Surrogate-model predictions

With estimated hybrid DFT (HSE06), we obtain for Fe on Ga's site next to Li on Ga's site in zinc-blende GaAs (F-43m) a binding energy of the complex (neutral pair from neutral constituents, isolated defects minus complex) of 0.3 eV.

With surrogate hybrid DFT (HSE06), we obtain for F$_{O}$–Si$_{O}$ in monoclinic Ga$_{2}$O$_{3}$ a binding energy of the complex (F$_{O}^{+}$ + Si$_{O}^{5+}$ ⇌ (F$_{O}$-Si$_{O}$)$^{6+}$, isolated defects minus complex) of -1.08 eV.

With ML-estimated hybrid DFT (HSE06), we obtain for Cl$_{O}$–Si$_{Be}$ in bromellite (BeO) a binding energy of the complex (Cl$_{O}^{-}$ + Si$_{Be}^{0}$ ⇌ (Cl$_{O}$-Si$_{Be}$)$^{-}$, isolated defects minus complex) of 3.07 eV.

With estimated hybrid DFT (HSE06), we obtain for Cu$_{W}$–K$_{i}$ in 2H-WSe$_{2}$ (P6$_{3}$/mmc, #194) a binding energy of the complex (Cu$_{W}^{2-}$ + K$_{i}^{+}$ ⇌ (Cu$_{W}$-K$_{i}$)$^{-}$, isolated defects minus complex) of 0.99 eV.

Calculations on interstitial Mn next to interstitial N in rutile TiO2 (P42/mnm) with ML-hybrid DFT (HSE06) yield a binding energy of the complex (Mn$_{i}^{4+}$ + N$_{i}^{2+}$ ⇌ (Mn$_{i}$-N$_{i}$)$^{6+}$, isolated defects minus complex) of -0.15 eV.

Calculations on Si$_{Al}$–Zr$_{Al}$ in theta-Al$_{2}$O$_{3}$ (C2/m, #12) with surrogate hybrid DFT (HSE06) yield a binding energy of the complex (Si$_{Al}^{+}$ + Zr$_{Al}^{0}$ ⇌ (Si$_{Al}$-Zr$_{Al}$)$^{+}$, isolated defects minus complex) of 0.19 eV.

Calculations on B$_{Ga}$–B$_{Ga}$ in GaP with ML-predicted hybrid DFT (HSE06) yield a binding energy of the complex (Fermi energy at mid-gap, isolated defects minus complex) of -0.16 eV.

Calculations on Na$_{Ga}$–Cr$_{i}$ in GaN with surrogate hybrid DFT (HSE06) yield a binding energy of the complex (Fermi energy at the conduction band edge, isolated defects minus complex) of 1.32 eV.